1. BeCdS2 (R3m): ML-r2SCAN+rVV10 and r2SCAN longitudinal e_max 0.3 C/m2